Machine-learning estimates, not calculations

Crystal	Space group	System	Functional	Result
3C-SiC	-	Bi substituting Si and migrating via a Si vacancy [+2]	surrogate r2SCAN	migration energy 6.18 eV
Ga2O3	C2/m	La migration by the vacancy mechanism, β-phase, on Ga's site, paired with a vacancy of Ga, charge -3	estimated HSE06	long-range migration barrier 2.32 eV
cuprite Cu2O	-	Hf in interstitial configuration in the +1 charge state	surrogate HSE06	migration barrier 0.81 eV
NiSi	Pnma	germanium migration by the vacancy mechanism, orthorhombic, on Si's site, paired with a vacancy of Si	ML-r2SCAN	rate-limiting migration barrier 1.69 eV
silicon	-	W interstitial in charge state 0	surrogate r2SCAN	long-range migration barrier 1.74 eV
TiC	Fm-3m	F migration by the interstitial mechanism, rock-salt	surrogate r2SCAN	activation energy for migration 3.3 eV
BAs	-	Hf(B) diffusing via V(B) in charge state -1, zinc-blende	surrogate r2SCAN	migration barrier 3.58 eV
polar orthorhombic HfO2	-	N on the O site paired with a O vacancy in the -1 charge state	surrogate r2SCAN	migration barrier 2.74 eV
ZnTe	-	Hf_Zn–V_Zn complex carrying total charge -2, zinc-blende	surrogate r2SCAN	migration barrier 1.59 eV
ZnO	-	N in interstitial configuration [+3], wurtzite	surrogate HSE06	diffusion barrier 1.64 eV
GeO2	P42/mnm	C(O) diffusing via V(O) in the 0 charge state, rutile	ML-predicted r2SCAN	kinetic barrier to long-range diffusion 2.87 eV
fluorite CaF2	-	Nb substituting Ca and migrating via a Ca vacancy carrying total charge +1	surrogate HSE06	diffusion barrier 3.11 eV
LaAlO3	-	Cr_i in the 0 charge state, rhombohedral	ML-predicted r2SCAN	hopping barrier for long-range diffusion 1.27 eV
rhombohedral YOF	-	interstitial Pt atoms with charge +2	ML-predicted r2SCAN	long-range migration barrier 2.09 eV
AlN	P63mc	interstitial titanium diffusion, wurtzite, charge +4	ML-estimated HSE06	migration barrier 2.02 eV
zinc-blende ZnSe	-	interstitial Ta atoms, q = 0	estimated r2SCAN	migration barrier 1.21 eV